Estimated by a model fitted to DFT

Cl on C's site next to Lu on Si's site in 3C-SiC was studied in ML-predicted HSE06 (remark: shallow levels aren't counted), where its (+1/0) level measured from the valence band maximum equals 2.13 eV.

The nearest-neighbour configuration of the Cu interstitial and one Ag atom in place of a host Si atom in alpha-quartz SiO2 was studied in ML-estimated HSE06 (remark: shallow levels aren't counted), where its (+2/+1) level measured from the valence band maximum equals 0.07 eV.

The Al_Hf-Ca_Hf pair in ferroelectric orthorhombic HfO2 was studied in estimated HSE06 (remark: shallow levels aren't counted), where its transition level above valence band (+1/0) equals 0.69 eV.

Within ML-HSE06, a complex of carbon in place of one silicon atom and magnesium substituting for silicon in β-Si3N4 (remark: shallow levels aren't counted) is found to have a transition level above valence band (+1/0) of 0.38 eV.

Silver substituting for zirconium paired with oxygen substituting for zirconium in m-ZrO2 was studied in ML-HSE06 (remark: shallow levels aren't counted), where its thermodynamic +1/0 level above the valence band equals 1.08 eV.

The Se_N-Cl_i complex in wurtzite GaN (P63mc) was studied in surrogate HSE06 (remark: shallow levels aren't counted), where its thermodynamic +2/+1 level above the valence band equals 1.85 eV.

Within surrogate HSE06, a carbon interstitial beside substitutional silicon on the carbon sublattice in diamond (C) (remark: shallow levels aren't counted) is found to have a 0/-1 level, VBM-referenced of 3.33 eV.

Ag on Ca's site next to As on F's site in CaF2 (Fm-3m) was studied in surrogate HSE06 (remark: shallow levels aren't counted), where its ε(+3/+2) − E_V equals 2.62 eV.

Within ML-HSE06, the Cu_i-K_i complex in HfZrO4 (Pc) (an ordered alloy) (remark: shallow levels aren't counted) is found to have a transition level above valence band (+2/0) of 4.57 eV.

Within ML-estimated HSE06, a single Si atom replacing O directly beside Ga occupying one Ti site in anatase TiO2 (remark: shallow levels aren't counted) is found to have a +5/+3 thermodynamic level (from VBM) of 2.35 eV.

Within ML-predicted HSE06, W at a site normally held by Si immediately neighbouring the Te-on-Si substitution in c-Si (remark: shallow levels aren't counted) is found to have a ε(+2/+1) referenced to the valence band edge of 0.75 eV.

An interstitial Co atom directly beside the Sn-on-Ga substitution in zinc-blende GaSb (F-43m) was studied in ML-predicted HSE06 (remark: shallow levels aren't counted), where its position of the +2/0 level above the VBM equals 0.65 eV.